Predictions of a model fitted to DFT for known or invented materials (not first-principles results)

Q: What does ML-r²SCAN+rVV10 give for nickel(001) on a Ta-terminated ditantalum nitride (0001) substrate (remark: this method failed a lab check)?
A: The W_adh (upper limit 2 × metal surface energy) is 5.8 J m⁻².

Q: What does ML-r²SCAN+rVV10 give for Cr(110) on B-ended Mo2B(001) (CuAl2 structure) (remark: this method failed a lab check)?
A: The W_adh (upper limit 2 × metal surface energy) is 4.69 J m⁻².

Q: What does ML-r²SCAN+rVV10 give for platinum(111) on a diamond-structured carbon(111) substrate (remark: this method failed a lab check)?
A: The W_adh (upper limit 2 × metal surface energy) is 1.95 J m⁻².

Task: estimate the ML-r²SCAN+rVV10 result for Rh(001) on MgO(110) (rock salt structure) (remark: this method failed a lab check).
Answer: W_adh (upper limit 2 × metal surface energy) 2.29 J m⁻²

Task: estimate the ML-r²SCAN+rVV10 result for potassium(110) on a pentamolybdenum trisilicide (101) substrate (remark: this method failed a lab check).
Answer: W_adh (upper limit 2 × metal surface energy) 0.266 J m⁻²

Q: What does ML-r²SCAN+rVV10 give for zinc(0001) on a dimolybdenum nitride (100) substrate (remark: this method failed a lab check)?
A: The W_adh (upper limit 2 × metal surface energy) is 1.12 J m⁻².

Q: What does ML-r²SCAN+rVV10 give for titanium aluminide (101) on a ruthenium dioxide (101) substrate (remark: this method failed a lab check)?
A: The W_adh (upper limit 2 × metal surface energy) is 3.98 J m⁻².

Task: estimate the ML-r²SCAN+rVV10 result for rhenium(0001) on a vanadium nitride (001) substrate (remark: this method failed a lab check).
Answer: W_adh (upper limit 2 × metal surface energy) 2.78 J m⁻²